Surrogate-model predictions

compound & system & method & remark & result \\
\hline
w-AlN & Sn on Al's site next to interstitial C & ML-HSE06 & shallow levels aren't counted & transition level above valence band (-1/-3) 5.28 eV \\
zinc-blende InP & B on the In sublattice in the first coordination shell of Sn substituting for In & ML-HSE06 & - & binding energy (positive if they attract) (B_In(0) + Sn_In(+1) → B_In–Sn_In(+1)) -0.03 eV \\
zinc-blende GaP & Be on Ga's site next to interstitial Mn & estimated HSE06 & - & binding energy (positive if they attract) (Be_Ga(-1) + Mn_i(0) → Be_Ga–Mn_i(-1)) 0.31 eV \\
α-Al2O3 & C_Al-Fe_i complex & ML-HSE06 & shallow levels aren't counted & -1/-2 ionization level above the VBM 5.81 eV \\